Estimates for ideal, clean interfaces

Crystal & Method & Remark & Work of separation [J/m²] \\
\hline
Pnnm chromium tetraboride (100) deposited on P2$_1$/m zirconium trisulfide (001) & surrogate r2SCAN+rVV10 & this method failed a lab check: work of separation & 2.6 \\
interface between cobalt(0001) and lithium gallate (100) (β-NaFeO2 structure) & surrogate r2SCAN+rVV10 & this method failed a lab check: a work of adhesion's change between two substrates & 1.8 \\
R$\bar{3}$c lanthanum aluminate (10$\bar{1}$4) deposited on F$\bar{4}$3m boron phosphide (110) & surrogate r2SCAN+rVV10 & - & 2 \\
P6$_3$/mcm Sc$_5$Si$_3$(0001) deposited on P6$_3$/mmc Pt$_2$B(0001) & surrogate r2SCAN+rVV10 & - & 3.7 \\
Cmcm InBr(010) on I213 Hg3S2Cl2(100) & surrogate r2SCAN+rVV10 & - & 0.6 \\
Fm$\bar{3}$m nickel oxide (100) deposited on Pnma germanium selenide (100) & surrogate r2SCAN+rVV10 & - & 0.7 \\
Fm$\bar{3}$m potassium telluride (110) deposited on Pnma antimony selenide (100) & surrogate r2SCAN+rVV10 & - & 0.3 \\
Fm-3m Rh(110) on Fd-3m ZrW2(111) & surrogate r2SCAN+rVV10 & - & 5.9 \\
interface between CuPd(110) and barium oxide (110) (rock salt structure) & surrogate r2SCAN+rVV10 & this method failed a lab check: a work of adhesion's change between two substrates & 1.4 \\
P$\bar{4}$3n silver phosphate (100) deposited on Fm$\bar{3}$m calcium selenide (100) & surrogate r2SCAN+rVV10 & - & 1.3 \\
Im$\bar{3}$m potassium(111) deposited on Fm$\bar{3}$m sodium selenide (111) & surrogate r2SCAN+rVV10 & this method failed a lab check: work of separation & 0.2 \\
Pnnm Zr2Se(100) on Pnma Ni2Ge(100) & surrogate r2SCAN+rVV10 & - & 2.1 \\
interface between osmium(0001) and dinickel boride (101) (CuAl2 structure) & surrogate r2SCAN+rVV10 & this method has passed no lab check, and failed one on pairs that react & 5.2 \\
P6/mmm CoSn(10$\bar{1}$0) deposited on Fm$\bar{3}$m tantalum nitride (100) & surrogate r2SCAN+rVV10 & - & 2.3 \\
R3m NiS(02-21) on Cmcm ScGe2(010) & surrogate r2SCAN+rVV10 & - & 2.3 \\
P4$_2$/mnm titanium dioxide (100) deposited on I4/mmm barium orthoplumbate (110) & surrogate r2SCAN+rVV10 & - & 1.2 \\